Surrogate-model predictions

FeP2(001)/monoclinic HfZrO4(102) [ferroelectric hafnia (210)] stack by ML-estimated r²SCAN+rVV10 => ideal work of separation (W_sep) 1.6 J/m2
ZrTe3(10-1)/Nb3S4(10-10) stack by ML-estimated r²SCAN+rVV10 => ideal work of separation (W_sep) 1.28 J/m2